# Values estimated by a neural network for real and hypothetical materials (not simulated directly)

Si0.15625Ge0.84375/AlAs on AlP(001) by ML-HSE06 with spin–orbit coupling (remark: this method failed a lab check) => hole barrier from the first layer into the second 1.15 eV
triclinic Mn24Co5 (P1, #1) by ML-r2SCAN => bulk modulus 88 GPa
tetragonal Sn2GeTe3As6 (I-42d, #122) by ML-DD-r²SCANH with spin-orbit coupling => estimated band gap 0.53 eV
R3m InGaZnO4(11-20) on P63mc CdS(10-10) by ML-r²SCAN+rVV10 with HSE06 band edges => valence offset (film less substrate) -0.90 eV